amorphous Mg52Al36Ti7Si5 oxide | ML-DFT (r2SCAN) (remark: a learned potential made the glass) | estimated bandgap with tail states: 3.5 eV
non-crystalline Sb21Te79 (at.%) | ML-r2SCAN+D3 (remark: a learned potential made the glass) | estimated Eg (without band tails): 0.9 eV
non-crystalline As7Sb23Se70 (at.%) | ML-r2SCAN+D3 (remark: a learned potential made the glass) | estimated Eg (without band tails): 1.1 eV
non-crystalline Si0.83Sc0.1Ta0.07O1.42N0.38 | ML-DFT (r2SCAN) (remark: a learned potential made the glass) | estimated bandgap with tail states: 3.1 eV
amorphous La48Al34Si18 oxide | ML-hybrid DFT (HSE06) (remark: a learned potential made the glass) | estimated bandgap with tail states: 5.4 eV
amorphous As62Al25Ta9Ti4 oxide | ML-hybrid DFT (HSE06) (remark: a learned potential made the glass) | estimated bandgap with tail states: 4.6 eV
non-crystalline As21Sb19Se60 (at.%) | ML-r2SCAN+D3 (remark: a learned potential made the glass) | estimated Eg (without band tails): 1.5 eV
amorphous As36Ge26S34Se4 | ML-r2SCAN+D3 (remark: a learned potential made the glass) | estimated Eg (without band tails): 1.6 eV
non-crystalline La2O3–Y2O3–SrO–SiO2 (45.1 mol% La2O3, 18.9 mol% Y2O3, 18 mol% SrO, 18 mol% SiO2) | ML-hybrid DFT (HSE06) (remark: a learned potential made the glass) | estimated bandgap with tail states: 4.9 eV
non-crystalline Sc0.47Si0.42Ti0.11O1.14N0.42 | ML-hybrid DFT (HSE06) (remark: a learned potential made the glass) | estimated bandgap with tail states: 3.6 eV
non-crystalline Al0.66Si0.28Sr0.06O1.27N0.22 | ML-DFT (r2SCAN) (remark: a learned potential made the glass) | estimated bandgap with tail states: 3.5 eV
non-crystalline Si0.9Mg0.1O1.24N0.44 | ML-hybrid DFT (HSE06) (remark: a learned potential made the glass) | estimated bandgap with tail states: 4.7 eV
amorphous Sb17Te71S12 | ML-r2SCAN+D3 (remark: a learned potential made the glass) | estimated Eg (without band tails): 0.9 eV
non-crystalline Si4Sb24Te29Se43 (at.%) | ML-hybrid DFT (HSE06) (remark: a learned potential made the glass) | estimated Eg (without band tails): 1.5 eV
non-crystalline MgO–Al2O3–SiO2 (75 mol% MgO, 19 mol% Al2O3, 6 mol% SiO2) | ML-hybrid DFT (HSE06) (remark: a learned potential made the glass) | estimated bandgap with tail states: 4.6 eV
non-crystalline Y0.48Si0.45Ti0.07O1.35N0.28 | ML-hybrid DFT (HSE06) (remark: a learned potential made the glass) | estimated bandgap with tail states: 4.0 eV
non-crystalline Y0.4Si0.35Ta0.25O1.09N0.56 | ML-DFT (r2SCAN) (remark: a learned potential made the glass) | estimated bandgap with tail states: 3.0 eV
non-crystalline SiO2–MgO (75 mol% SiO2, 25 mol% MgO) | ML-hybrid DFT (HSE06) (remark: a learned potential made the glass) | estimated bandgap with tail states: 5.6 eV
amorphous As49Ge7Ga39S5 | ML-hybrid DFT (HSE06) (remark: a learned potential made the glass) | estimated Eg (without band tails): 1.9 eV
non-crystalline Ge27As33Te40 (at.%) | ML-hybrid DFT (HSE06) (remark: a learned potential made the glass) | estimated Eg (without band tails): 1.4 eV
non-crystalline Ga24Sb9Te67 (at.%) | ML-hybrid DFT (HSE06) (remark: a learned potential made the glass) | estimated Eg (without band tails): 1.4 eV
amorphous Si68Ba25Al7 oxynitride with 27% N | ML-hybrid DFT (HSE06) (remark: a learned potential made the glass) | estimated bandgap with tail states: 4.3 eV
non-crystalline Si0.5Al0.46Sr0.04O1.19N0.36 | ML-DFT (r2SCAN) (remark: a learned potential made the glass) | estimated bandgap with tail states: 3.6 eV
non-crystalline Si10Sb13S77 (at.%) | ML-r2SCAN+D3 (remark: a learned potential made the glass) | estimated Eg (without band tails): 1.9 eV
non-crystalline Ge8As17Sb21Te14S40 (at.%) | ML-hybrid DFT (HSE06) (remark: a learned potential made the glass) | estimated Eg (without band tails): 2.0 eV
non-crystalline SiO2–MgO (93 mol% SiO2, 7 mol% MgO) | ML-DFT (r2SCAN) (remark: a learned potential made the glass) | estimated bandgap with tail states: 4.9 eV
amorphous Si19Sb20Se61 | ML-hybrid DFT (HSE06) (remark: a learned potential made the glass) | estimated Eg (without band tails): 2.4 eV
non-crystalline Ta0.47Si0.28La0.16Sc0.09O1.31N0.53 | ML-hybrid DFT (HSE06) (remark: a learned potential made the glass) | estimated bandgap with tail states: 3.7 eV
non-crystalline Ge23Te67Se10 (at.%) | ML-hybrid DFT (HSE06) (remark: a learned potential made the glass) | estimated Eg (without band tails): 1.3 eV
amorphous Al70Ti22As8 oxide | ML-DFT (r2SCAN) (remark: a learned potential made the glass) | estimated bandgap with tail states: 3.2 eV
non-crystalline Al2O3–TiO2–SiO2 (23.5 mol% Al2O3, 44.4 mol% TiO2, 32.1 mol% SiO2) | ML-DFT (r2SCAN) (remark: a learned potential made the glass) | estimated bandgap with tail states: 3.0 eV
amorphous Sb17Te74Se9 | ML-hybrid DFT (HSE06) (remark: a learned potential made the glass) | estimated Eg (without band tails): 1.1 eV